Machine-learning estimates, not calculations

| formula | symmetry | case | functional | remark | result |
|---|---|---|---|---|---|
| 2H-AlN | - | As_N-B_Al pair | surrogate HSE06 | shallow levels aren't counted | transition level above valence band (+4/+3) 0.28 eV |
| 4H-SiC | P63mc | extra, interstitial carbon atom beside copper in place of one silicon atom | ML-predicted HSE06 | shallow levels aren't counted | transition level above valence band (0/-1) 1.68 eV |
| α-Al2O3 | - | Li on the Al sublattice in the first coordination shell of the F-on-O substitution | ML-predicted HSE06 | shallow levels aren't counted | (+2/+1) level measured from the valence band maximum 0.31 eV |
| wurtzite GaN | - | P atom occupying a Ga site next to interstitial Fe | ML-predicted HSE06 | shallow levels aren't counted | ε(+2/+1) above the valence band maximum 2.52 eV |
| zinc-blende BAs | - | interstitial C atom paired with O on the As sublattice at nearest-neighbour distance | estimated HSE06 | shallow levels aren't counted | transition level above valence band (+1/0) 0.95 eV |
| polar orthorhombic HfO2 | - | W on Hf's site next to interstitial Cr | ML-estimated HSE06 | shallow levels aren't counted | thermodynamic charge transition level (-1/-2) from the valence band 4.88 eV |
| 2H-WS2 | P63/mmc | single Re atom replacing W and substitutional Mo on the W site side by side | ML-predicted HSE06 | shallow levels aren't counted | ε(+1/0) referenced to the valence band edge 1.01 eV |
| HfZrO4 | Pc | Be substituting for Zr next to substitutional Ga on the Zr sublattice, an ordered alloy | surrogate HSE06 | shallow levels aren't counted | -3/-5 ionization level above the VBM 5.49 eV |
| m-ZrO2 | - | Co_i defect and the W-on-Zr substitution side by side | ML-predicted HSE06 | shallow levels aren't counted | ε(-1/-2) referenced to the valence band edge 4.89 eV |
| Si2N2O | Cmc21 | potassium on the silicon site next to substitutional tellurium on the oxygen sublattice | estimated HSE06 | shallow levels aren't counted | transition level above valence band (-2/-3) 4.32 eV |
| beta-Ga2O3 | C2/m | missing O atom paired with an extra, interstitial K atom | ML-HSE06 | shallow levels aren't counted | position of the +3/+1 level above the VBM 2.4 eV |
| cubic Sc2O3 | - | empty O lattice site as a nearest neighbour of the Sn-on-Sc substitution | ML-HSE06 | shallow levels aren't counted | thermodynamic charge transition level (+1/0) from the valence band 4.46 eV |